Estimates, from a fitted model

# ML-estimated Debye characteristic temperature [kelvins]; ML-estimated bulk modulus [GPa]
RuTiTa: 336 210
Mn₀.₈Cu₀.₂Si: 626 160
Co₂SrTe₃: 203 40
Au₄Al₂Sm: 209 120
VCo₁.₉₈Ni₀.₀₂Sn: 346 180
Ca₄P₁.₄As₀.₆Te: 316 47
Bi₂Na: 123 33
SrAg2As2: 227 60
Lu₀.₉₆Sc₀.₀₄MnSi: 336 110
TlSe₂: 137 25
Ta2V0.53Si3.47: 499 200
ScTe₁₃PtRh₉: 228 100
Y₂SiMo₅: 355 160
Nb₂Ta₂B₃: 553 270
Ta₃Al: 240 200
ZnCsBr₃: 120 12
tetragonal AgDyS₂ (P4̄2₁m): 243 65
Sc₀.₉₈Pt₀.₀₂CoP: 468 150
AgRhNd: 211 100
CeSi₉Sn₃: 361 79
V₅FeLu: 330 130
Lu₁.₆₁₂₅Mn₀.₅₃₇₅B₂Ir₅: 296 250
Cr₂CaSb₂: 229 56
Ni₂RbAs₂: 202 40